Surrogate-model predictions

{"compound": "K(110) on Ta-ended Ta2B(001) (CuAl2 structure)", "method": "ML-estimated r²SCAN+rVV10", "remark": "this method has passed no lab check, and failed one on pairs that react", "W_sep [J/m^2]": 1.14}
{"compound": "LiPd (0001) (P-6m2)/BaMoO3 (100) (Pm-3m)", "method": "ML-estimated r²SCAN+rVV10", "W_sep [J/m^2]": 1.87}
{"compound": "LaPt2 (100) (Fd-3m)/TiIr3 (110) (Pm-3m)", "method": "ML-estimated r²SCAN+rVV10", "W_sep [J/m^2]": 3.99}
{"compound": "W5Si3 (110) (I4/mcm)/Ni (110) (Fm-3m)", "method": "ML-estimated r²SCAN+rVV10", "W_sep [J/m^2]": 5.26}